## Zr-doped Al at 450 K
ML-r²SCAN results
free energy of segregation to grain boundaries: -0.46 eV

## AlNb4C2Se4 (P2/m, monoclinic)
ML-r²SCAN results
plasma frequency: 3.09 eV

## amorphous HfO2-ZrO2-K2O (molar ratio 49.2:43.9:7)
ML-r²SCAN with HSE06's shift results
remark: a learned potential made the glass; this method failed a lab check
estimated Tauc gap: 5.26 eV

## Mg2Zr3GaSi6Ni12 (P21/m), (100) surface
ML-RPBE results
adsorption energy of H by RPBE: -0.59 eV

## NiSn8Ir7 (Pmm2, orthorhombic)
ML-r²SCAN, quasi-harmonic to first order results
mean linear thermal expansion at 300 K by r2SCAN: 8.7 10⁻⁶/K

## amorphous ZnO-WO3-GeO2-Ga2O3 (molar ratio 68.8:15.6:11.5:4.2)
ML-r²SCAN results
remark: a learned potential made the glass
static dielectric constant: 12.6

## TiAu6In2 (C2/m, monoclinic)
ML-r²SCAN results
estimated band gap: 0.00 eV

## amorphous Ti16Ge27Te32Se25
ML-r²SCAN results
remark: a learned potential made the glass
static dielectric constant: 21.8